Estimated by a model fitted to DFT

With surrogate r2SCAN+rVV10, we obtain for cubic Mg2Sn(110)/cubic GaAs(110) a work of separation (WoS) of 0.76 J m⁻².
Calculations on monoclinic Ta2Te3(20-1)/orthorhombic Fe3C(010) with surrogate r2SCAN+rVV10 yield a work of separation (WoS) of 1.55 J m⁻².
With surrogate r2SCAN+rVV10, we obtain for I4/mmm ZrH2(101) on P6/mmm CoSn(10-10) a work of separation (WoS) of 2.3 J m⁻².
With surrogate r2SCAN+rVV10, we obtain for tetragonal MnIr(112)/rock-salt InTe(111) a work of separation (WoS) of 2.16 J m⁻².
Calculations on spinel MgSc2S4(110)/cubic GaP(110) with surrogate r2SCAN+rVV10 yield a work of separation (WoS) of 0.69 J m⁻².
With surrogate r2SCAN+rVV10, we obtain for P4/mbm Mo3B2(110) on Cmcm CaPtO3(001) (remark: this method failed a lab check: work of separation) a work of separation (WoS) of 2.43 J m⁻².
Calculations on monoclinic Pt3Si(10-1)/cubic ScAuSn(110) with surrogate r2SCAN+rVV10 (remark: this method failed a lab check: work of separation) yield a work of separation (WoS) of 2.97 J m⁻².
Calculations on hexagonal Cr2AlC(0001)/tetragonal TaTe4(100) with surrogate r2SCAN+rVV10 yield a work of separation (WoS) of 2.1 J m⁻².
Calculations on body-centered tetragonal In(101)/bcc Na(100) with surrogate r2SCAN+rVV10 yield a work of separation (WoS) of 0.84 J m⁻².
With surrogate r2SCAN+rVV10, we obtain for chalcopyrite CuInTe2(110)/hexagonal CdSe(11-20) a work of separation (WoS) of 0.26 J m⁻².
With surrogate r2SCAN+rVV10, we obtain for F-43m GaP(111)B on Fd-3m Ge(111) a work of separation (WoS) of 1.82 J m⁻².
With surrogate r2SCAN+rVV10, we obtain for tetragonal W5Si3(110)/SiO2(110) [I-42d] (remark: this method failed a lab check: work of separation) a work of separation (WoS) of 2.06 J m⁻².